1. tetragonal AlRhY₄ (No. 97): ML-r²SCAN plasmonic quality −ε1/ε2 at 633 nm 0.26
2. trigonal Os₆Ir₂Ag₃Mg (No. 157): ML-r²SCAN elastic constant (C44) 62.6 GPa
3. cubic ordered Ba₀.₅Sr₀.₅In (No. 225): ML-r²SCAN permittivity at 633 nm (ε2) 16.3
4. monoclinic GeO₂ (germania) (No. 14), O interstitial: ML-HSE06 (remark: further charges may be stable) transition level below conduction band (+1/0) 2.86 eV
5. SnSiSe2 (P4/mmm): ML-r2SCAN+rVV10 states at the Fermi level 0.0402 per eV per atom
6. monoclinic InTl₂Mn₂Br₉ (No. 14): ML-r2SCAN+U+rVV10 Curie Weiss temperature -26 K
7. tetragonal PdCs₃H₅ (No. 127): ML-r2SCAN with spin–orbit coupling valence spin splitting 0.00 meV
8. monoclinic Ga₃CuZr₃ (No. 12): ML-r²SCAN elastic constant (C13) 69 GPa
9. orthorhombic MoPt₂Ac (No. 62), neutral Pt vacancy: ML-r²SCAN change of the net moment by a vacancy 0.003 μB
10. rhombohedral Pt₆AgSr₂Si (No. 166): ML-r²SCAN interband ε2 (1.25 eV) 24.5
11. monoclinic BiSbP (No. 8): ML-r2SCAN+rVV10 permittivity at 633 nm (ε2) 36.0
12. tetragonal PtNiCo₂N (No. 123): ML-r²SCAN magnetisation 0.976 T
13. orthorhombic AgScSrSe₂S (No. 63): ML-r²SCAN electron mass (along c) 1.69 m_e
14. hexagonal In₃Zn₂Ti₃ (No. 189): ML-r²SCAN elastic constant (C12) 63 GPa
15. cubic TaCoSr₂O₆ (No. 225), at T = 300 K: ML-r2SCAN+U lattice thermal diffusivity 3.19 mm²/s
16. TaOBr3 (Pnma): ML-r2SCAN with spin–orbit coupling valence spin splitting 0.00 meV